Estimated by a model fitted to DFT

sinoite (Si₂N₂O), O_Si–Kᵢ center by ML-estimated HSE → binding energy (positive if they attract) (O_Si(-2) + K_i(+1) → O_Si–K_i(-1)) 3.63 eV
InGaZnO4 (P2/m), Hf on Zn's site next to a vacancy of O, an ordered alloy by ML-estimated HSE (remark: shallow levels aren't counted) → transition level above valence band (+4/+2) 2.01 eV
wurtzite ZnO (P63mc), C on O's site next to a vacancy of O by ML-predicted HSE → binding energy (positive if they attract) (between neutral defects) 0.39 eV
4H-SiC (P6₃mc, #186), As_C–Cl_C center by ML-HSE → binding energy (positive if they attract) (As_C(+1) + Cl_C(+1) → As_C–Cl_C(+2)) -0.28 eV